Calculated results with some random noise added

With approximate HSE06, we obtain for interstitial F next to interstitial F in bixbyite In2O3 in Ia-3 (remark: F_i–F_i can rearrange into a lower defect; F_i can rearrange into a lower defect) a binding energy (positive if they attract) (Fermi level at the conduction band's bottom) of -0.1 eV.
Calculations on the Lu(Hf)-Zr(Hf) complex in monoclinic HfO2 with approximate HSE06 yield a transition level above valence band (+1/0) of 0.09 eV.
With approximate HSE06, we obtain for Cl on Se's site next to Mo on W's site in 2H-WSe2 in P63/mmc a binding energy (positive if they attract) (Cl_Se(+1) + Mo_W(0) → Cl_Se–Mo_W(+1)) of 0.49 eV.
Calculations on the N(O)-W(In) complex in Ga1 In1 O4 Zn1 in P2/m (alloy with ordered site occupancy) with approximate HSE06 (remark: W_In(+3) may not be converged) yield a binding energy (positive if they attract) (Fermi level at mid-gap) of 0.85 eV.
With approximate HSE06, we obtain for the Ca(Ga)-P(N) complex in Ga1 N1 (remark: Ca_Ga–P_N can rearrange into a lower defect) a transition level above valence band (+1/0) of 0.96 eV.
With approximate HSE06, we obtain for P(i) diffusion in Al2 O3 in C2/m (θ-phase, net charge +5) (remark: r2SCAN's barrier changed by +0.41 eV from the smaller supercell to the larger, so it may not be converged in the cell's size; In r2SCAN a form with the displaced host atom further from the guest, or the host further rearranged, lies up to 0.6 eV below the lowest compact form) a migration barrier (along [0 1 0]) of 2.89 eV.
Calculations on the Li(Ga)-S(O) complex in monoclinic Ga2O3 with approximate HSE06 (remark: Li_Ga–S_O(+6) may not be converged; Li_Ga–S_O(+4) has rearranged away from the named sites) yield a transition level below conduction band (+6/+4) of 3.6 eV.
With approximate HSE06, we obtain for a vacancy of C next to interstitial H in 3C-SiC in F-43m a binding energy (positive if they attract) (v_C(+1) + H_i(-1) → v_C–H_i(0)) of 1.81 eV.
With approximate HSE06, we obtain for C on O's site next to Ga on Si's site in α-quartz SiO2 in P3221 (remark: C_O–Ga_Si can rearrange into a lower defect) a transition level above valence band (0/-1) of 4.19 eV.
With approximate HSE06, we obtain for the V(Ge)-V(O) complex in hexagonal GeO2 (remark: v_Ge–v_O can rearrange into a lower defect; v_Ge can rearrange into a lower defect) a binding energy (positive if they attract) (v_Ge(0) + v_O(+1) → v_Ge–v_O(+1)) of 3.91 eV.
With approximate HSE06, we obtain for the Ge(Al)-V(N) complex in Al1 N1 a binding energy (positive if they attract) (Ge_Al(+1) + v_N(+1) → Ge_Al–v_N(+2)) of 0.26 eV.
Calculations on the Al(Zr)-F(O) complex in m-ZrO2 with approximate HSE06 yield a binding energy (positive if they attract) (between neutral defects) of 4.38 eV.
Calculations on O on S's site next to interstitial H in 2H-WS2 in P63/mmc with approximate HSE06 (remark: at or just beyond a band edge in HSE06) yield a transition level above valence band (0/-1) of 1.96 eV.
Calculations on the F(O)-Mg(Ti) complex in tetragonal SrTiO3 in I4/mcm with approximate HSE06 (remark: sensitive to the host's soft mode; the perfect host can distort, which the reference lacks; the host may rearrange around Mg_Ti(0)) yield a binding energy (positive if they attract) (between neutral defects) of 2.49 eV.
With approximate r2SCAN, we obtain for diffusion of Cu-site Mo via Cu vacancies in Cu a migration barrier (in all three dimensions) of 0.71 eV.
Calculations on diffusion of Ti-site Al via Ti vacancies in N1 Ti1 with approximate r2SCAN (remark: The lowest form has the vacancy as far from the guest as the definition allows, so they may repel, and be kept together only by the definition) yield a migration barrier (in all three dimensions) of 3.26 eV.